A fitted model's guesses for materials that may not exist:

Calculations on Ba2Zr27ZnNi33Sn in Fm-3m, cubic with ML-r2SCAN meta-GGA yield a Debye temperature TD of 296 K.

Calculations on RbAgCl2 in P4/nmm, tetragonal with ML-r2SCAN+rVV10 yield a F_vib including zero-point energy at 50 K of 17 meV/atom.

Calculations on CaZnF6 in Pmmm with ML-r2SCAN+U shifted to the HSE06 gap yield a theoretical maximum power conversion efficiency of a 0.5 μm thick solar cell from direct absorption of 14 %.

Calculations on Ca2MnIn3Ge2B2 in C2/m with ML-r2SCAN meta-GGA yield a maximum plasma frequency of 3.2 eV.

With ML-r2SCAN meta-GGA, we obtain for Sr6PtAg2N in I4, tetragonal a smallest principal value of unscreened ħω_p of 2.3 eV.

With ML-r2SCAN meta-GGA, we obtain for BaWO3F2 in P21/c, monoclinic a F_vib including zero-point energy at 1000 K of -281 meV/atom.

With ML-r2SCAN+rVV10 shifted to the HSE06 gap, we obtain for C6H5Cl2LiO4S in P21/c, monoclinic a predicted absorption edge offset above Eg of 0.06 eV.

Calculations on MgZrF6 in C2/m, monoclinic with ML-r2SCAN+U+rVV10 shifted to the HSE06 gap yield an E_onset (direct absorption, α = 1/μm) of 9.1 eV.

Calculations on K3As8P3Se9S3 in R-3m, rhombohedral with ML-r2SCAN+rVV10 and r2SCAN yield a highest LO frequency of the IR-active modes of 484 1/cm.

With ML-r2SCAN+SOC, we obtain for Ba3Sr3B2Br6O6 in P21 a k-linear conduction-band spin-splitting coefficient of 0.068 eV Å.

With ML-r2SCAN meta-GGA, we obtain for Sc8Ti4Al6In in C2/c, monoclinic a R at λ = 550 nm of 53 %.

With ML-r2SCAN+rVV10 shifted to the HSE06 gap, we obtain for C16H40Br6Sn4O5 in I-4, tetragonal a refractive index at 589 nm for light polarized along c of 1.8.